Properties predicted by machine learning

Q: What does ML-r²SCAN give for tetragonal Co2LuSi2 (P4/nmm)?
A: The electrical resistivity at 300 K is 43 micro-ohm cm.

Task: estimate the ML-GGA-PBEsol result for LuScAs2 (I41/amd).
Answer: electrical resistivity at 300 K 22 micro-ohm cm

Task: estimate the ML-PBEsol + spin-orbit coupling result for rhombohedral Au3Sn5Co2Ga10Sr5 (R3m).
Answer: electrical resistivity at 300 K 65 micro-ohm cm

Task: estimate the ML-r²SCAN result for tetragonal Al3Zr5C2 (I4/mmm).
Answer: electrical resistivity at 300 K 54 micro-ohm cm

Q: What does ML-r²SCAN give for cubic ThY15N16 (Im-3m)?
A: The electrical resistivity at 300 K is 32 micro-ohm cm.

Task: estimate the ML-PBEsol + spin-orbit coupling result for tetragonal ZnLaSb2 (P4/nmm).
Answer: electrical resistivity at 300 K 40 micro-ohm cm

Q: What does ML-r²SCAN give for hexagonal Ti3Hf (P63/mmc)?
A: The electrical resistivity at 300 K is 47 micro-ohm cm.

Task: estimate the ML-r²SCAN result for monoclinic AuIrSr6 (C2/m).
Answer: electrical resistivity at 300 K 37 micro-ohm cm

Q: What does ML-r²SCAN give for cubic In3Ce (Pm-3m)?
A: The electrical resistivity at 300 K is 19 micro-ohm cm.

Task: estimate the ML-r²SCAN result for triclinic Hf2Sc13 (P-1).
Answer: electrical resistivity at 300 K 163 micro-ohm cm

Task: estimate the ML-r²SCAN result for HoPtPd (Pnma).
Answer: electrical resistivity at 300 K 19 micro-ohm cm

Task: estimate the ML-GGA-PBEsol result for tetragonal Co2SrSi2 (I4/mmm).
Answer: electrical resistivity at 300 K 14 micro-ohm cm